Al₂CGa (P6₃/mmc) / ML-r2SCAN meta-GGA / electron-phonon resistivity at 300 K 19.5 μΩ·cm
Br₃InSe₂Sr₆ (C2/m) / ML-r²SCAN+rVV10 / predicted band gap E_g 0.08 eV
BiGa₃Rh₂S₆Se₅ (P2₁/c) / ML-r²SCANh (remark: without LO-TO splitting) / maximum zone-center phonon frequency (no LO-TO splitting) 394 cm^-1
amorphous As92Al8 oxide / ML-HSE06 hybrid DFT (remark: a learned potential made the glass) / predicted band gap including tail states 4.42 eV
KNiF₃ (110) [Pm3̄m] grown on SnTe (100) [Fm3̄m] / ML-r²SCAN+rVV10 (remark: this method failed a lab check) / work of separation 0.43 J/m^2
interface between Pb (001) and Ta₂B (101) / ML-r²SCAN+rVV10 (remark: this method failed a lab check) / work of separation 2.34 J/m^2
S₈VZr₃ (Cmce), (311) surface / ML-r²SCAN+rVV10 / surface energy σ 0.42 J/m^2
Ga₁₁IrMg₁₁Sc₁₂ (P4̄m2) / ML-r2SCAN meta-GGA / Drude plasma energy ħΩ_p 2.20 eV
AuRhSe₂ (R3̄m) / ML-r²SCANh / static dielectric constant ε_0 12.5
junction between β-AlGaO₃ and β-(Al₀.₃₇₅Ga₀.₆₂₅)₂O₃ on a (010) β-Al₀.₇₅Ga₁.₂₅O₃ substrate / an ML model of a dielectric-dependent hybrid + spin-orbit coupling (remark: this method failed a lab check) / E_c(β-Al₀.₇₅Ga₁.₂₅O₃) - E_c(β-AlGaO₃) -0.33 eV
Al2H6Ni3Ge3P5O20 (Cc) / ML-HSE06 hybrid DFT / ΔE_f -1.81 eV per atom
GeO₅Ti₂ (P3̄) / ML-r²SCAN+U / ΔE_f -2.75 eV per atom